crystal	symmetry	case	theory	remark	result
InAlAs (62.5% In)/InAsP (68.75% P) heterostructure (substrate: InP(001))	-	-	ML-HSE06 with spin–orbit coupling	this method failed a lab check	conduction band offset (InAs₀.₃₁₂₅P₀.₆₈₇₅ relative to In₀.₆₂₅Al₀.₃₇₅As) -0.20 eV
ordered AgGaSe₁.₅Te₀.₅ (110)	No. 5	-	ML-r2SCAN+rVV10	-	γ_surf 0.45 J/m^2
Ta3Sr on amorphous Al2O3	-	-	ML-r2SCAN	a learned potential made the glass; this method failed a lab check	Φm,eff 3.26 eV
Sr3Ca3Cd6Si8O28	P21/c	-	ML-HSE06	-	optical dielectric constant 2.95
Ti₀.₆₅Al₀.₃₅O₁.₁₇₄N₀.₄₃₄ glass	-	-	ML-r2SCAN+rVV10	a learned potential made the glass	material density 3.82 g cm⁻³
Ta₂Si/ZnS(001) metal-semiconductor junction	-	-	ML-r2SCAN with HSE06 band edges	this method failed a lab check	n-type Schottky barrier 1.11 eV
Ir₅Mn₄Sb₄	No. 87	-	ML-r2SCAN	-	estimated band gap 0.00 eV
TlNbHf₂	No. 123	-	ML-r2SCAN	-	estimated band gap 0.00 eV
Nb₃Cs₆TeI₃Br₁₁	No. 1	-	ML-r2SCAN+rVV10	-	CBM effective mass 7.9 m_e
Fm-3m Li2S(110) on Fd-3m Ge(111)	-	-	ML-r2SCAN+rVV10 with HSE06 band edges	-	valence band offset (Li₂S relative to Ge) -2.91 eV
non-crystalline Ca₅₀Zr₃₁Mg₉Pd₁₀	-	-	ML-r2SCAN	a learned potential made the glass	energy of formation 0.05 eV per atom
48ZrO₂-46SnO₂-6SiO₂ glass (mol%)	-	-	ML-r2SCAN	a learned potential made the glass	static dielectric constant 17.3
BaGa2Si2	I4/mmm	(105) surface	ML-RPBE	-	ΔE_H (RPBE) -0.15 eV
Al0.1875Ga0.8125N/Mg0.1875Cd0.125Zn0.6875O on In0.375Al0.625N(0001)	-	-	ML-HSE06 with spin–orbit coupling	this method failed a lab check	conduction band offset (Mg₀.₁₈₇₅Cd₀.₁₂₅Zn₀.₆₈₇₅O relative to Al₀.₁₈₇₅Ga₀.₈₁₂₅N) -0.53 eV
AlGaAs (50% Al)/In₀.₀₆₂₅Al₀.₈₇₅Ga₀.₀₆₂₅As heterostructure (substrate: GaAs(001))	-	-	ML-HSE06 with spin–orbit coupling	this method failed a lab check	conduction band offset (In₀.₀₆₂₅Al₀.₈₇₅Ga₀.₀₆₂₅As relative to Al₀.₅Ga₀.₅As) -0.22 eV
Nb₂HfON₄	No. 36	-	ML-r2SCAN	without LO-TO splitting	maximum zone-center phonon frequency (no LO-TO splitting) 843 cm^-1
Cu₂CdSiS₄(010) (Pmn2₁) on PbTe(100) (Fm3̄m)	-	-	ML-r2SCAN+rVV10 with HSE06 band edges	-	valence band offset (Cu₂CdSiS₄ relative to PbTe) -0.87 eV
Mo3Ga on AlP(110)	-	-	ML-r2SCAN	-	areal energy density of the interface 1.52 J/m^2
Lu₁₁Ag₁₃Se₅₅S₂₁ glass	-	-	ML-r2SCAN+rVV10	a learned potential made the glass	energy of formation -0.28 eV per atom
KCs₅H₆	No. 12	-	ML-r2SCAN+rVV10	-	CBM effective mass 0.52 m_e
Ni₃Ge₃Sn₂O₁₆	No. 72	-	ML-r2SCAN+U	-	hole effective mass mh* 5.2 m_e
N₅₀H₃₄Zr₁₆ glass (ρ = 2.210 g/cm³)	-	-	ML-r2SCAN	a learned potential made the glass	static dielectric constant 13.3
amorphous As82Zr8La6Al4 oxide	-	-	ML-r2SCAN with HSE06's shift	a learned potential made the glass; this method failed a lab check	estimated Tauc gap 4.69 eV
ScCuS2	I-42d	-	ML-r2SCAN	-	E_f -1.33 eV per atom